Values estimated by a neural network for materials that may not exist:

Calculations on CaY2Se2S2 (space group Pnma, No. 62) (temperature: 300) with ML-r²SCAN+rVV10 yield an isotopically pure average lattice thermal conductivity at 300 K (r2SCAN, BTE) of 2.90 W/m-K.